Machine-learning estimates, not calculations

Crystal  Method  Remark  Work of separation [J/m²]
Ta2C(10-10) [P-3m1] grown on TmIn3(100) [Pm-3m]  estimated r²SCAN+rVV10  -  3.6
BiOCl(001) [P4/nmm] grown on LaAlO3(01-12) [R-3c]  estimated r²SCAN+rVV10  -  0.5
Pnma TiSi(001) on I41/a CaWO4(112)  estimated r²SCAN+rVV10  this method failed a lab check: work of separation  1.2
Nb5B6(010) [Cmmm] grown on SbI3(10-11) [R-3]  estimated r²SCAN+rVV10  this method failed a lab check: work of separation  2.4
Fm-3m TaN(100) on R-3m NaHF2(11-20)  estimated r²SCAN+rVV10  this method failed a lab check: work of separation  0.6
ZnS(100) [F-43m] grown on YScO3(100) [Pnma]  estimated r²SCAN+rVV10  -  1
Pd7Se2(001) [P2_1/c] grown on ScB12(110) [Fm-3m]  estimated r²SCAN+rVV10  -  3.1
Ir(111) [Fm-3m] grown on Ni3S2(10-11) [R32]  estimated r²SCAN+rVV10  -  2.7
RuAl2(001) [Fddd] grown on MoTe2(0001) [P6_3/mmc]  estimated r²SCAN+rVV10  -  0.8
ZrPtGe(100) [Pnma] grown on CuSbS2(001) [Pnma]  estimated r²SCAN+rVV10  this method failed a lab check: work of separation  3.2
Pm-3m NbO(100) on P4/mcc NbTe4(100)  estimated r²SCAN+rVV10  -  2.2
ZnF2(101) [P4_2/mnm] grown on PbSe(110) [Fm-3m]  estimated r²SCAN+rVV10  -  0.5